Crystal & Symmetry & Case & Functional & Remark & Result \\
\hline
ordered InSb$_{0.25}$As$_{0.75}$ & C2 & Sb-on-In antisite defect (SbIn) & ML-DD-RSH-CAM & further charges may be stable & (+/0) charge transition level above the VBM 0.47 eV \\
Ta$_{17}$AlZn$_5$GaFe$_6$ & P3m1 & Fe_Al–Al_Fe double antisite, charge: 0 & ML-r²SCAN & - & energy required to interchange two atoms on nearby lattice sites 0.28 eV \\
AgCaCr$_2$O$_8$·2H$_2$O & P$\bar{1}$ & - & ML-r²SCAN & - & incompressibility 43.4 GPa \\
phosphorus & R$\bar{3}$m & dilute Al impurity & ML-r2SCAN+rVV10 & - & solution energy E$_{sol}$ (elemental solute reference) 0.09 eV \\
IrAg$_2$ & Immm & - & ML-GGA-PBEsol & - & room-temperature resistivity 6.6 μΩ·cm \\
BaZn$_2$Al$_2$N$_4$ & P4/m & - & ML-HSE & - & estimated bandgap 2.82 eV \\
beta-cobalt & - & dilute Se impurity & ML-r²SCAN & - & solution energy E$_{sol}$ (elemental solute reference) 1.01 eV \\
copper tantalum nitride(11$\bar{2}$0) & R$\bar{3}$m & from the bulk band edges & ML-HSE & - & ionization energy 4.87 eV \\
Ba$_4$V$_3$CrSb$_8$Ir$_{12}$Rh$_2$ & R$\bar{3}$ & - & ML-r²SCAN & - & incompressibility 131 GPa \\
amorphous Ge79Pb21 oxide & - & - & ML-r2SCAN+rVV10 & a learned potential made the glass & modulus of elasticity 43.2 GPa \\
Ag(111) on IrSi(010) (MnP structure) & - & - & ML-r2SCAN+rVV10 & this method failed a lab check & work of separation 2.54 J/m^2 \\
TeZnAg$_3$(112) & P2$_1$/m & - & ML-r²SCAN & - & vacuum work function 4.46 eV \\
Cr$_6$N$_5$(0001) & P$\bar{6}$m2 & - & ML-RPBE & - & ΔE_OH* (RPBE) -0.60 eV \\
Gd$_4$TiO$_8$ & C2 & - & ML-r²SCAN & - & estimated bandgap 3.54 eV \\
amorphous indium boron calcium aluminum oxide (B/(In+B+Ca+Al) = 0.27, Ca/(In+B+Ca+Al) = 0.24, Al/(In+B+Ca+Al) = 0.14) & - & - & ML-r2SCAN with HSE06's shift & a learned potential made the glass; this method failed a lab check & estimated Tauc gap energy E$_T$ 3.68 eV \\
Ge$_4$H$_{16}$I$_4$N$_2$O$_2$Pb & P2$_1$/c & - & ML-r2SCAN+rVV10 & - & effective hole mass 0.72 m0 \\